Task: estimate the ML-r2SCAN result for Cs2SnGe2N4 (space group P31m, No. 157).
Answer: estimated band gap 1.43 eV